At the ML-r²SCANh level, Ca3HgSi4O12 (space group P4_22_12) (remark: without LO-TO splitting) shows a highest zone-center phonon frequency of 1109 cm-1. At the ML-r2SCAN level, Zn2AuInO4 (space group R3m) (remark: without LO-TO splitting) shows a highest zone-center phonon frequency of 664 cm-1. At the ML-r²SCAN+rVV10 level, Zr2Zn2Cr4Te9Se3 (space group P6_3) (remark: without LO-TO splitting) shows a highest zone-center phonon frequency of 271 cm-1. At the ML-r2SCAN level, CaSc6P2S6 (space group P-6m2) (remark: without LO-TO splitting) shows a highest zone-center phonon frequency of 375 cm-1. According to ML-r2SCAN, NiVO3 (space group P2_12_12_1) (remark: without LO-TO splitting) has a highest zone-center phonon frequency of 770 cm-1. According to ML-r2SCAN, RaCa2Mn3GeO8 (space group Cmmm) (remark: without LO-TO splitting) has a highest zone-center phonon frequency of 689 cm-1. According to ML-r2SCAN, MgSc2SnO6 (space group R-3) (remark: without LO-TO splitting) has a highest zone-center phonon frequency of 658 cm-1. According to ML-r²SCAN+rVV10, Rb2Hf3Cd3Pb2Cl24 (space group P21) (remark: without LO-TO splitting) has a highest zone-center phonon frequency of 338 cm-1. At the ML-r2SCAN level, PrPO4 (space group P21/c) (remark: without LO-TO splitting) shows a highest zone-center phonon frequency of 1122 cm-1. According to ML-r2SCAN, CsNa2CoO2 (space group I4/mmm) (remark: without LO-TO splitting) has a highest zone-center phonon frequency of 684 cm-1. At the ML-r2SCAN level, NaCa4B3N6 (space group Im-3m) (remark: without LO-TO splitting) shows a highest zone-center phonon frequency of 1754 cm-1. At the ML-r²SCAN+U level, Ba3SrNiO5 (space group P4/nmm) (remark: without LO-TO splitting) shows a highest zone-center phonon frequency of 555 cm-1. According to ML-r2SCAN, K3Sm(BO3)2 (space group Pnma) (remark: without LO-TO splitting) has a highest zone-center phonon frequency of 1348 cm-1. At the ML-r2SCAN level, BaSrGe3O8 (space group Pmmn) (remark: without LO-TO splitting) shows a highest zone-center phonon frequency of 889 cm-1. At the ML-r2SCAN level, La2TiP2N6 (space group R-3m) (remark: without LO-TO splitting) shows a highest zone-center phonon frequency of 1000 cm-1. At the ML-r2SCAN level, Be7Zn15Cu7O29 (space group C2/m) (remark: without LO-TO splitting) shows a highest zone-center phonon frequency of 871 cm-1. At the ML-r²SCAN+U level, Cr2Tc3TePbO4 (space group P222_1) (remark: without LO-TO splitting) shows a highest zone-center phonon frequency of 651 cm-1. According to ML-PBEsol+U, Fe2NiInN (space group P4/mmm) (remark: without LO-TO splitting) has a highest zone-center phonon frequency of 573 cm-1. According to ML-r2SCAN, Ga2AcNb3O12 (space group P21/c) (remark: without LO-TO splitting) has a highest zone-center phonon frequency of 871 cm-1. At the ML-HSE06 level, CrTeO6 (space group R-3) (remark: without LO-TO splitting) shows a highest zone-center phonon frequency of 890 cm-1. According to ML-r2SCAN, Dy2Be2SiO7 (space group P-42_1m) (remark: without LO-TO splitting) has a highest zone-center phonon frequency of 1047 cm-1. According to ML-r2SCAN, Ba3Si2 (space group P43212) (remark: without LO-TO splitting) has a highest zone-center phonon frequency of 302 cm-1. At the ML-r²SCAN+U level, NaFeSnO4 (space group Pmc21) (remark: without LO-TO splitting) shows a highest zone-center phonon frequency of 711 cm-1. At the ML-r²SCAN+rVV10 level, KNaMg3MoF14 (space group P-1) (remark: without LO-TO splitting) shows a highest zone-center phonon frequency of 679 cm-1.